Formula & Symmetry & System & Method & net moment change [μB] \\
\hline
Li$_3$Ca$_2$N$_2$ & R$\bar{3}$m & neutral missing N atom, N-rich & ML-r²SCAN & 0.0 \\
ZnS (zinc sulphide) & P6$_3$mc & neutral missing S atom, S-rich & ML-r2SCAN+rVV10 & 0.0 \\
PtS2 & R-3m & neutral S vacancy, S-rich & ML-r2SCAN+rVV10 & 0.0 \\
Ba$_3$Sc$_2$Ge$_3$O$_{12}$ & Ia$\bar{3}$d & neutral missing Sc atom, Sc-rich & ML-r²SCAN & 1.0 \\
W$_3$MoS$_8$ & P$\bar{6}$m2 & neutral missing W atom, W-rich & ML-r2SCAN+rVV10 & 0.0 \\
SiAs4S8 & F-43m & neutral Si vacancy, Si-rich & ML-r²SCAN & 0.0 \\
Sr$_3$Ni$_4$In$_4$ & I$\bar{4}$3m & neutral missing In atom, In-rich & ML-r²SCAN & 0.0 \\
Ge$_4$OTa$_3$ & Pnma & neutral missing Ta atom, Ta-rich & ML-r²SCAN & 0.0 \\
Nb$_5$Sn$_3$ & I4/mcm & neutral missing Sn atom, Sn-rich & ML-r²SCAN & 0.0 \\
Sr4CaCr2O6S2 & P-4m2 & neutral Ca vacancy, Ca-rich & ML-r²SCAN & -0.6 \\
Hf$_2$Ge$_3$ & Pmmn & neutral missing Ge atom, Ge-rich & ML-r²SCAN & 0.0 \\
Cs$_2$BeH$_4$ & P2$_1$ & neutral missing H atom, H-rich & ML-r²SCAN & 1.0 \\
ScVP & Pnma & neutral P vacancy, P-rich & ML-r²SCAN & 0.0 \\
Ti$_3$ScC$_4$ & Cmmm & neutral missing Sc atom, Sc-rich & ML-r²SCAN & 0.0 \\
Mn2Ti3O8 & P4332 & neutral Ti vacancy, Ti-rich & ML-r²SCAN & 2.1 \\
Sb$_2$Te$_2$S & R$\bar{3}$m & neutral missing Te atom, Te-rich & ML-r2SCAN+rVV10 & 0.0 \\
SrSiO$_3$ (strontium metasilicate) & P2$_1$/c & neutral missing O atom, O-rich & ML-r²SCAN & 0.0 \\
Sr$_2$TiN$_3$ & P$\bar{1}$ & neutral missing Sr atom, Sr-rich & ML-r²SCAN & 1.7 \\
MgCoOS & Cmcm & neutral S vacancy, S-rich & ML-r²SCAN & 0.0 \\
Cr$_2$GeC (chromium germanium carbide) & P6$_3$/mmc & neutral missing C atom, C-rich & ML-r²SCAN & 1.2 \\
Sc$_5$MgIn$_3$ & P6$_3$/mcm & neutral missing In atom, In-rich & ML-r²SCAN & 0.0 \\
Sc3W2C5 & R-3m & neutral C vacancy, C-rich & ML-r²SCAN & 0.0 \\
Ag$_2$ZnSiSe$_4$ & P$\bar{3}$1m & neutral missing Zn atom, Zn-rich & ML-r2SCAN+rVV10 & 0.0 \\
BaSe$_4$Ge$_{12}$ & Im$\bar{3}$ & neutral missing Ba atom, Ba-rich & ML-r²SCAN & 0.0 \\
Ti$_2$WN & P4/mmm & neutral missing N atom, N-rich & ML-r²SCAN & 0.0 \\
phenacite-type zinc germanate & - & neutral missing Zn atom, Zn-rich & ML-r²SCAN & 1.6 \\
BaSrIn$_2$GaGe$_2$Pt$_2$ & P$\bar{1}$ & neutral missing Ga atom, Ga-rich & ML-r²SCAN & 0.0 \\
LiBaBiSe$_3$ & P2$_1$/m & neutral missing Se atom, Se-rich & ML-r2SCAN+rVV10 & 0.0 \\
CoB (cobalt monoboride) & Pnma & neutral missing B atom, B-rich & ML-r²SCAN & 0.0 \\
Ba$_6$CoZr(BO$_3$)$_6$ & R$\bar{3}$ & neutral missing Zr atom, Zr-rich & ML-r²SCAN & 1.6 \\
CaAg$_2$HfO$_4$ & P2 & neutral missing Ag atom, Ag-rich & ML-r²SCAN & 0.8 \\
LiSnSe$_2$ & Cm & neutral missing Se atom, Se-rich & ML-r2SCAN+rVV10 & 0.0 \\